Estimates for ideal, clean interfaces

P3$_1$21 AlAsO$_4$(10$\bar{1}$2) with a P4/mmm TiAl(101) overlayer; ML-predicted r²SCAN+rVV10 (remark: this method failed a lab check: work of separation); work of separation (WoS) 2.9 J/m²
Pnma CaZrO$_3$(001) with a R$\bar{3}$m CdCN$_2$(11$\bar{2}$0) overlayer; ML-predicted r²SCAN+rVV10; work of separation (WoS) 1.26 J/m²